A fitted model's guesses for known or invented materials.

According to ML-hybrid DFT (HSE06), C14H14CdN4S2 (space group P21/c) has a predicted least direct gap of 4.38 eV. According to ML-DFT (r2SCAN), Ca4Hf2Mn2AsP7 (space group Amm2) has a reflectance (633 nm) of 39.3 %. According to ML-r2SCAN+rVV10, Tl2Bi2ZrTe6 (space group C2/m) has a distance to the next conduction band of 0.13 eV. At the ML-DFT (r2SCAN) level, La2Y3AlZn2S11 (space group R3) shows a distance to the next valence band of 0.053 eV. According to ML-DFT (r2SCAN), Ni3BaHf4O12 (space group R3) has a largest longitudinal d of 2.9 pC/N. According to ML-DFT (r2SCAN), Zr2PtCu2AuZn2 (space group P-4m2) has a unscreened plasma energy of free electrons of 4.09 eV. At the ML-DFT (r2SCAN) level, CeAuGe3 (space group I4mm) shows a predicted band gap with spin-orbit coupling of 0.00 eV. At the ML-DFT (r2SCAN) level, AgRhSe2 (space group P21/m) shows an isochoric specific heat at 298 K of 0.252 J/(g K). According to ML-r2SCAN with HSE06's shift, melt-quenched amorphous zinc silicon indium tin oxide (Zn0.64Si0.19In0.1Sn0.07O1.31) (remark: a learned potential made the glass; this method failed a lab check) has a refractive index at 633 nm of 1.901. According to ML-DFT (r2SCAN), Sr5Ti5O13 (space group P4/m) has an interband ε2 (0.5 eV) of 5.5. According to ML-DFT (r2SCAN), La2Pt4Sb3 (space group I-4m2) has a formation energy with spin-orbit coupling of -0.99 eV/atom. According to ML-r2SCAN+rVV10, BaCu2Bi2 (space group I4/mmm) has a least unscreened plasma energy over polarisations of 2.55 eV. According to ML-r2SCAN+U, La3SnO6 (space group P1) has a density of 6.11 g/cm³. According to ML-DFT (r2SCAN), Ta2Ni2InSi (space group Pmc21) has an interband ε2 (1.5 eV) of 25.9. According to ML-DFT (r2SCAN), Sr6Ga3Cu2Au (space group P-31c) has a Debye temperature of 191 K. According to ML-r2SCAN+rVV10 with HSE06 band edges, fluorine incorporated on the selenium sublattice (FSe) in ordered MgTe0.875Se0.125 (space group F-43m) (in the growth that favours it most) (remark: further charges may be stable) has a formation energy with Fermi level at valence band top (charge +1) of -0.23 eV.